A fitted model's guesses (not calculations).

We ran ML-HSE on LaSnTaO₆ in P2₁2₁2₁, No. 19 and found that its static permittivity is 21.3.
We ran ML-r²SCAN+rVV10 on amorphous GeSiTe (atomic ratio Ge:Si:Te = 13:9:78) (remark: a learned potential made the glass) and found that its formation energy is 0.06 eV/atom.
When Pd3Mn on amorphous HfO2 is calculated with ML-r²SCAN (remark: a learned potential made the glass), the unrelaxed work of separation is 1.34 J/m².
We ran ML-r²SCAN on NbSi2 on diamond(110) and found that its interface energy is 4.20 J/m².
We ran ML-r²SCAN on LuMg on amorphous Al2O3 with 2 O/nm² between them (remark: a learned potential made the glass) and found that its unrelaxed work of separation is 3.39 J/m².
We ran ML-HSE on Rb₄Tl₃Sb₂H₉I₄ in P3̄m1, No. 164 and found that its electronic permittivity is 4.29.
When CsCdSbTe₃ in Cmcm, No. 63 is calculated with ML-r²SCAN+rVV10, the mean electron mass is 0.218 electron masses.
We ran ML-HSE06 on a learned potential's paths on Cd diffusion via vacancies in MgCdPu₂O₈ in Cmmm, No. 65 (ion charge: 2, path: the easiest) and found that its migration barrier is 1.60 eV.
We ran ML-r²SCAN on TlCr₁₃Cd₃PdS₂₄ in R3̄m, No. 166 and found that its mean electron mass is 2.22 electron masses.
When La₂TlZn₂OsF₁₆ in C2, No. 5 is calculated with ML-r²SCAN, the mean electron mass is 25.2 electron masses.
When Yb₂SmGe₅P₁₀ in P2/m, No. 10 is calculated with ML-r²SCAN+rVV10, the plasma frequency is 1.29 eV.
When Na₂NiGaO₄ in P2/m, No. 10 is calculated with ML-r²SCAN+U, the shear modulus is 77 GPa.
When amorphous Si–Al–O–N (27.6 at.% Si, 9.7 at.% Al, 48.9 at.% O and 13.8 at.% N) is calculated with an ML model of a learned potential, the density is 2.56 g/cm³.
When ScGa₂/Ge(111) is calculated with ML-r²SCAN, the interface energy is 0.41 J/m².
We ran ML-HSE on LaPuCa2As2O2 in P4mm and found that its predicted band gap is 0.97 eV.
When Si₂Ag₃Ru₃ in P4/mmm, No. 123 is calculated with ML-r²SCAN, the energy of formation is -0.17 eV per atom.
We ran ML-r²SCAN+rVV10 with HSE06 band edges on cubic InAs(100) deposited on cubic SrSe(100) and found that its valence offset (film less substrate) is 1.34 eV.
We ran ML-r²SCAN on amorphous Si–Al–B–O (23.9 at.% Si, 7.7 at.% Al, 3.5 at.% B and 64.8 at.% O) (remark: a learned potential made the glass) and found that its static dielectric constant is 4.28.
When a Ru(0001)/YSi(111) (CrB structure) stack is calculated with ML-r²SCAN+rVV10 (remark: this method failed a lab check), the work of separation is 3.61 J/m².
When SnV₂O₇ in C2, No. 5 is calculated with ML-r²SCAN+U (remark: without LO-TO splitting), the top optical phonon is 1022 cm⁻¹.
When the 1L GaSe/Ag(111) interface is calculated with ML-r²SCAN+rVV10 with HSE06 band edges (remark: this method failed a lab check), the electron barrier is 0.59 eV.
When PdBi₂(001) surface in C2/m, No. 12 is calculated with ML-r²SCAN, the work function is 4.06 eV.
When the Li_Ca defect in Ca₃HfZr₂N₆ in C2/m, No. 12 is calculated with ML-DD-RSH-CAM (remark: further charges may be stable), the transition level above valence band (0/-1) is 0.00 eV.
We ran ML-HSE on La on Hg's site in BaHgSe2 in Pmc21 (remark: further charges may be stable) and found that its transition level above valence band (+1/0) is 1.48 eV.